Machine-learning estimates, not calculations

Compound; Theory; Remark; Ideal work of separation [J/m2]
film of ZnTe(100) [F-43m] on Ba3TiS5(001) [I4/mcm]; ML-estimated r2SCAN+rVV10; -; 1.11
film of VB(010) [Cmcm] on BaBiO3(111) [C2/m]; ML-estimated r2SCAN+rVV10; this method failed a lab check: work of separation; 3.87
film of NbAs(101) [I4_1md] on 4H SiC(10-10); ML-estimated r2SCAN+rVV10; this method failed a lab check: work of separation; 2.74
film of SiGe(110) [F-43m] on BeTe(110) [F-43m]; ML-estimated r2SCAN+rVV10; -; 1.79
film of KMgF3(110) [Pm-3m] on MoS2(0001) [R3m]; ML-estimated r2SCAN+rVV10; -; 0.25
Sc(0001) on CeO2(111) (fluorite structure); ML-estimated r2SCAN+rVV10; this method failed a lab check: a work of adhesion's change between two substrates; 3.46
film of HfSi(110) [Pnma] on HoTl(100) [Pm-3m]; ML-estimated r2SCAN+rVV10; -; 2.8
film of Nb4AlC3(0001) [P6_3/mmc] on GaN(111)B [F-43m]; ML-estimated r2SCAN+rVV10; this method failed a lab check: work of separation; 4.55
film of Ca2Sn(001) [Pnma] on InTaO4(110) [P2/c]; ML-estimated r2SCAN+rVV10; -; 2.4
film of Nb5Ge3(110) [I4/mcm] on In(101) [I4/mmm]; ML-estimated r2SCAN+rVV10; -; 2.37
film of Nd(0001) [P6_3/mmc] on Ba2In2O5(100) [Ima2]; ML-estimated r2SCAN+rVV10; this method failed a lab check: work of separation; 3.69
film of Cd(10-10) [P6_3/mmc] on TiSi(110) [Pnma]; ML-estimated r2SCAN+rVV10; -; 1.69
film of SnS(100) [Pnma] on CaMg2N2(0001) [P-3m1]; ML-estimated r2SCAN+rVV10; -; 0.55
film of Ta3S2(010) [Aem2] on Ru(0001) [P6_3/mmc]; ML-estimated r2SCAN+rVV10; -; 1.71
Fm-3m Cu(100) on I41/amd Sn(100); ML-estimated r2SCAN+rVV10; -; 2.07
film of TiB(001) [Pnma] on HfSe3(10-1) [P2_1/m]; ML-estimated r2SCAN+rVV10; this method failed a lab check: work of separation; 2.8